Compound & Space group & System & Functional & Remark & Charge-state transition level (+/0) referenced to the VBM [eV] \\
\hline
BaNiO2 & Cmcm & K on Ba's site & ML-HSE06 hybrid DFT & further charges may be stable & 0.01 \\